Surrogate-model predictions for real and hypothetical materials (not first-principles results):

We ran ML-DFT (r2SCAN) on HfTaGaC (P-3m1) and found that its E_form is -0.72 eV atom⁻¹.

When NaLiLuAlF8 (I4/mcm, no. 140) is calculated with ML-r²SCANh, the E_form is -3.82 eV atom⁻¹.

When Ti2Os2P (C2/c, no. 15) is calculated with ML-DFT (r2SCAN), the E_form is -0.67 eV atom⁻¹.

When TiFeCuZn (F-43m) is calculated with ML-DFT (r2SCAN), the E_form is -0.10 eV atom⁻¹.